ML estimates for known or invented materials.

Formula, Symmetry, Functional, Result
CdMgSeTe, #9, ML-HSE06, optical dielectric constant 5.6
Ca4MnFe2BiO10, C2221, "ML-HSE06, on the structure from r²SCAN+U", optical dielectric constant 4.7
C₁₃H₁₄F₃NO₃, #2, ML-r²SCAN, ε_elec from r2SCAN 2.6
Ti3ZnCd2Ni4O13, P-1, ML-r²SCANh, optical dielectric constant 4.9
Ba₇LiGa₂N₇ (barium lithium gallium nitride), #12, ML-r²SCAN, optical dielectric constant 6.7
OSeTe, #1, ML-HSE06, optical dielectric constant 8
Sc₂Zr₈O₁₉ (scandium zirconium oxide), #115, ML-HSE06, optical dielectric constant 4.7
CsLiBr₂ (cesium lithium bromide), #129, ML-HSE06, optical dielectric constant 2.8